Throughout this document, values are a machine-learned model's estimates of what the named functional would produce, not calculations or measurements. Some random noise has been added.

With exchange and correlation described by ML-predicted HSE, the E$_b$ (positive means attraction) for neutral pair from neutral constituents for the Pt–Mg complex (Pt$_\text{i}$–Mg$_\text{Si}$) in zinc-blende Si$_{0.5}$Ge$_{0.5}$ (an ordered alloy) is 1.89 eV.
For a single GaBe3V defect in Si, the total association energy (energy released when the vacancy and all dopants come together, all species neutral) at the ML-predicted HSE level of theory is about 5.7 eV.
In the ML-predicted HSE description of a pair made of a H interstitial defect and Ti incorporated on the La sublattice in hexagonal La2O3 (#164), the pair binding energy for neutral defects (positive if bound) is 1.3 eV.
With ML-predicted HSE, the binding energy (positive if they attract) (between neutral defects) for the complex formed by a Hf-on-Al substitution and an interstitial Cr atom (Hf_Al–Cr_i) in alpha-Al2O3 (No. 167) is 0.77 eV.
Applied to Ge (germanium) containing fluorine at an interstitial site attached to the InV cluster, ML-predicted HSE gives the sequential binding energy (energy with which the preformed neutral cluster holds one further neutral interstitial) as 1.7 eV.
Evaluating the pair binding energy for a single manganese atom replacing W with one lithium atom adsorbed on the sheet as its nearest neighbour in 1L-WS$_{2}$ (remark: all defects neutral) with ML-predicted HSE gives about 1.8 eV.
Note on the complex formed by substitutional molybdenum and substitutional rhenium (MoGe–ReGe) in Ge (germanium): binding energy (neutral defects, > 0 is attractive) with ML-predicted HSE is about 1.8 eV.
The predicted work of separation for the W (110)/ZrN (001) junction incorporating 2.4e14 hydrogen atoms per square centimetre (remark: not checked against measurements), using ML-predicted r²SCAN, is about 2.4 J/m².
Within the ML-predicted r²SCAN approximation, the segregation energy per atom (most stable interface position minus a position inside the semiconductor) for the RhSi/Ge (001) heterointerface hosting a single arsenic atom replacing Ge (remark: an idealized interface) takes the value about -1.3 eV.
System: a layer of Tl (0001) on a substrate of TaN-terminated ε-TaN-structured TaN (11$\bar{2}$1) with an amount of titanium equivalent to 1.20 ML sandwiched between them (remark: not checked against measurements); functional: ML-predicted r²SCAN; film-substrate work of separation (including relaxation, with the impurity remaining on the surface where it is more stable): about 1.82 J/m².
Estimated interfacial work of separation for LaPO$_{4}$ (001) covered first with 4.4 magnesium atoms per square nanometre and then with Ir (111) (remark: not checked against measurements) (ML-predicted r²SCAN): 0.95 J/m².
